Surrogate-model predictions

formula  space group  system  theory  result
zinc-blende ZnS  F-43m  Be on Zn's site next to Sc on Zn's site  surrogate hybrid DFT (HSE06)  pair binding energy (isolated defects minus complex) for (Be_{Zn}–Sc_{Zn})¹⁺ formed from Be_{Zn}⁰ + Sc_{Zn}¹⁺ 0.15 eV
diamond cubic Si  Fd-3m  Ag on Si's site next to Sb on Si's site  ML-estimated hybrid DFT (HSE06)  pair binding energy (isolated defects minus complex) for neutral defects 1.12 eV
BN  F-43m  Fe on B's site next to Mg on B's site  estimated hybrid DFT (HSE06)  pair binding energy (isolated defects minus complex) for (Fe_{B}–Mg_{B})²⁻ formed from Fe_{B}¹⁻ + Mg_{B}¹⁻ -0.5 eV
AlN  -  In-Sn pair (In_{Al}–Sn_{Al})  ML-estimated hybrid DFT (HSE06)  pair binding energy (isolated defects minus complex) for (In_{Al}–Sn_{Al})¹⁻ formed from In_{Al}⁰ + Sn_{Al}¹⁻ 0.12 eV